cubic Cu3Au(100) on a cubic TaIr3(100) substrate | ML-r2SCAN+rVV10 (remark: this method failed a lab check) | interfacial work of separation: 4.65 J/m^2
P213 PtAl(111) on R-3m NaInSe2(01-12) | ML-r2SCAN+rVV10 (remark: this method failed a lab check) | interfacial work of separation: 1.40 J/m^2
Pnma Co2Si(100) on R-3m Bi(0001) | ML-r2SCAN+rVV10 (remark: this method failed a lab check) | interfacial work of separation: 2.42 J/m^2
Fd-3m PrPt2(100) on R-3m Ca2Pt3O8(0001) | ML-r2SCAN+rVV10 (remark: this method failed a lab check) | interfacial work of separation: 4.14 J/m^2
TaN(10-10) [P-62m] on an orthorhombic NiSb2(110) substrate | ML-r2SCAN+rVV10 (remark: this method failed a lab check) | interfacial work of separation: 2.50 J/m^2
hexagonal CdSe(0001)B on a cubic LiZnP(110) substrate | ML-r2SCAN+rVV10 (remark: this method failed a lab check) | interfacial work of separation: 0.76 J/m^2
cubic Pt(111) on a cubic MgAl2O4(100) substrate | ML-r2SCAN+rVV10 (remark: this method failed a lab check) | interfacial work of separation: 1.60 J/m^2
tetragonal TaAs(001) on a tetragonal Zr3GeO8(001) substrate, fit 2 | ML-r2SCAN+rVV10 (remark: this method failed a lab check) | interfacial work of separation: 3.09 J/m^2
P42/mnm IrO2(100) on Im-3m Mo(111) | ML-r2SCAN+rVV10 (remark: this method failed a lab check) | interfacial work of separation: 4.38 J/m^2
cubic NaCl(100) on a cubic CaTe(100) substrate | ML-r2SCAN+rVV10 (remark: this method failed a lab check) | interfacial work of separation: 0.35 J/m^2
Pnma LaScO3(001) on Fm-3m TiN(100) | ML-r2SCAN+rVV10 (remark: this method failed a lab check) | interfacial work of separation: 1.68 J/m^2
cubic RbI(110) on an orthorhombic Ca2Ge(001) substrate | ML-r2SCAN+rVV10 (remark: this method failed a lab check) | interfacial work of separation: 0.48 J/m^2
cubic V(100) on a hexagonal WN(10-10) substrate | ML-r2SCAN+rVV10 (remark: this method failed a lab check) | interfacial work of separation: 5.01 J/m^2
P-3m1 MgI2(0001) on R-3m Bi2Se3(0001), fit 2 | ML-r2SCAN+rVV10 (remark: this method failed a lab check) | interfacial work of separation: 0.21 J/m^2
P-3m1 SrMg2N2(0001) on Fm-3m CaO(100) | ML-r2SCAN+rVV10 (remark: this method failed a lab check) | interfacial work of separation: 0.78 J/m^2
cubic ThRh3(110) on a cubic CdSe(110) substrate | ML-r2SCAN+rVV10 (remark: this method failed a lab check) | interfacial work of separation: 2.19 J/m^2